Estimates, from a fitted model

# ML-estimated shear modulus [GPa]; ML-estimated formation enthalpy [eV/atom]; ML-estimated Debye characteristic temperature [K]
Zr0.08Nb0.92C0.98: 201, -0.74, 772
Mn2.43Fe0.282Sr0.188Ca0.12Al1.98Si3O12: 99, -2.98, 732
Ti₄InSi₂H₉C₅: 37.9, -0.36, 493
TmCoGe3 (Cmmm): 52, -0.54, 306
ZnSiAsP: 50.0, -0.34, 393
Sr₂Sn₂MoPbO₉: 64, -2.28, 404
Ti₀.₉₄Ru₀.₀₆O: 100, -2.72, 612
Cr₂NbO₈V: 77, -2.53, 562
rubidium strontium fluoride: 21.8, -3.67, 295
InCS₂: 14.3, -0.21, 221
H₄GaN₃: 18.3, -0.21, 419
TmMnHg: 36.9, -0.36, 206
MnPd₂Rh: 70, -0.26, 320
Ga₂Si₃Ni₃O₁₂: 94, -2.37, 678
Ti2BO: 137, -1.88, 733
Gd2SrFe2O7: 73, -2.90, 440